- Fe$_{2}$HgSe$_{4}$ (iron mercury selenide) in R-3c: ML-r2SCAN+SOC spin-splitting parameter α of the conduction band 0.0000 eV Å
- AgAl(SeO$_{4}$)$_{2}$ in Cc: ML-r2SCAN+SOC spin-splitting parameter α of the conduction band 0.0537 eV Å
- Cs$_{2}$PdTeO$_{6}$ in P-1: ML-r2SCAN+SOC spin-splitting parameter α of the conduction band 0.0000 eV Å
- Ca$_{4}$HfO$_{6}$ (calcium hafnium oxide) in Cc: ML-r2SCAN+SOC spin-splitting parameter α of the conduction band 0.0622 eV Å
- phosphorus(V) fluoride (PF$_{5}$) in P6$_{3}$/mmc: ML-r2SCAN+SOC spin-splitting parameter α of the conduction band 0.0000 eV Å
- Ba$_{2}$DyO$_{4}$ (barium dysprosium oxide) in P-1: ML-r2SCAN+SOC spin-splitting parameter α of the conduction band 0.0000 eV Å
- BaLa2Mo3WO16 in P2/m: ML-r2SCAN+SOC spin-splitting parameter α of the conduction band 0.0000 eV Å
- Ra$_{2}$AsCl in R-3m: ML-r2SCAN+SOC spin-splitting parameter α of the conduction band 0.0000 eV Å
- Pb4TeSe3 in Cmmm: ML-r2SCAN+SOC spin-splitting parameter α of the conduction band 0.0000 eV Å
- FrRb$_{2}$Sb (francium rubidium antimonide) in Fm-3m: ML-r2SCAN+SOC spin-splitting parameter α of the conduction band 0.0000 eV Å
- RaFe2(As2O7)2 in P-1: ML-r2SCAN+SOC spin-splitting parameter α of the conduction band 0.0000 eV Å
- Ba4Lu2CrSn2O15 in Pmna: ML-r2SCAN+SOC spin-splitting parameter α of the conduction band 0.0000 eV Å